Surrogate-model predictions

Task: estimate the surrogate HSE06 result for substitutional B on the Si site in the first coordination shell of a single Li atom replacing Si in β-Si3N4 (space group P63/m).
Answer: binding energy (positive if they attract) (between neutral defects) 1.09 eV

Task: estimate the surrogate HSE06 result for one W atom in place of a host Al atom immediately neighbouring the Ti_Al substitutional defect in cubic AlAs.
Answer: binding energy with pair and constituents neutral 0.38 eV

Task: estimate the surrogate HSE06 result for Nb on In's site next to Sn on Ga's site in InGaZnO4 (space group P2/m) (an ordered alloy).
Answer: binding energy (positive if they attract) (between neutral defects) -0.48 eV

Task: estimate the ML-estimated HSE06 result for a nearest-neighbor pair of an extra, interstitial fluorine atom and a Be_i interstitial in wurtzite GaN.
Answer: binding energy (positive if they attract) (Be_i(+2) + F_i(-1) → Be_i–F_i(+1)) 1.62 eV

Q: What does estimated HSE06 give for the In-on-Sn substitution directly beside one Na atom in an interstitial position in α-SnO (space group P4/nmm)?
A: The binding energy (positive if they attract) (In_Sn(-1) + Na_i(+1) → In_Sn–Na_i(0)) is 0.31 eV.

Q: What does ML-estimated HSE06 give for N on B's site next to S on N's site in h-BN (space group P63/mmc)?
A: The binding energy (positive if they attract) (N_B(0) + S_N(+1) → N_B–S_N(+1)) is 1.46 eV.

Q: What does surrogate HSE06 give for a complex of a single Cl atom replacing O and the Y_Zn substitutional defect at nearest-neighbour separation in wurtzite ZnO (space group P63mc)?
A: The binding energy of the complex formed via Cl_O(+1) + Y_Zn(+1) → Cl_O–Y_Zn(+2) is -0.66 eV.

Task: estimate the ML-HSE06 result for Sn substituting for In as a nearest neighbour of Ag at a site normally held by In in cubic In2O3.
Answer: binding energy (Fermi level at the host's own trapped hole's level) -0.17 eV

Task: estimate the ML-HSE06 result for Fe on Hf's site next to interstitial Zr in HfZrO4 (space group Pc) (an ordered alloy).
Answer: binding energy (positive if they attract) (Fe_Hf(-2) + Zr_i(+2) → Fe_Hf–Zr_i(0)) 2.06 eV

Task: estimate the ML-predicted HSE06 result for a single B atom replacing Hf immediately neighbouring N substituting for O in monoclinic HfO2 (space group P21/c).
Answer: binding energy for B_Hf(-1) + N_O(+4) → B_Hf–N_O(+3) 3.96 eV

Task: estimate the surrogate HSE06 result for an interstitial H atom paired with Ga at a site normally held by C at nearest-neighbour distance in diamond (C).
Answer: binding energy of the neutral pair 3.13 eV

Q: What does surrogate HSE06 give for yttrium in place of one germanium atom beside magnesium on the germanium site in hexagonal GeO2?
A: The fixed-charge binding energy for Mg_Ge(-2) + Y_Ge(-1) → Mg_Ge–Y_Ge(-3) is -1.33 eV.

Task: estimate the ML-predicted HSE06 result for substitutional aluminum on the silicon sublattice paired with nitrogen in place of one oxygen atom in α-quartz SiO2.
Answer: binding energy (attraction positive) for Al_Si(0) + N_O(+1) → Al_Si–N_O(+1) 1.93 eV

Q: What does ML-estimated HSE06 give for a complex of beryllium substituting for gallium and niobium substituting for gallium in zinc-blende GaAs?
A: The binding energy (positive if they attract) (between neutral defects) is 1.03 eV.

Q: What does surrogate HSE06 give for a nearest-neighbor pair of an iron atom at an interstitial site and sulfur at a germanium site in diamond-cubic Ge?
A: The Fermi-level-dependent binding energy at the conduction band's bottom is 0.87 eV.

Task: estimate the ML-estimated HSE06 result for a nearest-neighbor pair of palladium at a silicon site and germanium at a silicon site in silicon.
Answer: complex binding energy for total charge -1 0.01 eV

Q: What does ML-predicted HSE06 give for C on the Ga sublattice in the first coordination shell of the Zn_Ga substitutional defect in β-Ga2O3?
A: The neutral complex dissociation energy is 3.95 eV.

Q: What does estimated HSE06 give for the Ca_Ti-Ni_i pair in antiferrodistortive SrTiO3?
A: The binding energy (positive if they attract) (Fermi level at the host's own trapped hole's level) is 0.27 eV.

Q: What does ML-estimated HSE06 give for Al on Si's site next to interstitial Na in HfSiO4 (space group I41/amd)?
A: The complex binding energy for total charge -2 is -0.11 eV.

Task: estimate the ML-predicted HSE06 result for O on C's site next to interstitial Na in 4H-SiC.
Answer: binding energy for O_C(0) + Na_i(+1) → O_C–Na_i(+1) 1.01 eV

Task: estimate the surrogate HSE06 result for an interstitial N atom directly beside Sn on the Y sublattice in cubic Y2O3 (space group Ia-3).
Answer: charge-conserving binding energy for Sn_Y(+1) + N_i(+2) → Sn_Y–N_i(+3) 0.04 eV

Q: What does ML-HSE06 give for Li on Al's site next to Mg on Al's site in corundum (Al2O3)?
A: The binding energy for Li_Al(0) + Mg_Al(-1) → Li_Al–Mg_Al(-1) is 0.38 eV.

Q: What does ML-predicted HSE06 give for the nearest-neighbour configuration of the C-on-Cu substitution and Na substituting for Cu in cuprite Cu2O?
A: The binding energy (positive if they attract) (Fermi level at the valence band's top) is 0.55 eV.

Q: What does estimated HSE06 give for Sr on the W sublattice next to substitutional As on the S site in 2H-WS2 (space group P63/mmc)?
A: The binding energy at E_F = mid-gap is -0.08 eV.